ML-DFT (r2SCAN) gives MgPd5 (Cmmm) an estimated band gap of 0.00 eV. ML-r2SCAN with HSE06 band edges predicts that hafnium nitride in contact with O-terminated diamond(001) (remark: this method failed a lab check) has an electron barrier of 3.87 eV.